Approximate values from a learned model for real and hypothetical materials (not calculations)

With ML-r2SCAN+rVV10, we obtain for BaWO4(101) (scheelite structure) with a TiN(001) overlayer (remark: this method failed a lab check) an interfacial cleavage energy of 0.60 J m-2. With ML-r2SCAN, we obtain for CuZn2NdS4 (copper zinc neodymium sulfide) [I-42m] a κL (avg., isotopically pure, 300 K, r2SCAN-BTE) of 2.88 W m-1 K-1. With ML-r2SCAN, we obtain for CuAuZnAl [F-43m] a Drude plasma frequency of 8.37 eV. Calculations on the (100) surface of MnFePd2 intermetallic [P4/mmm] with ML-r2SCAN yield a γ_surf of 1.84 J m-2.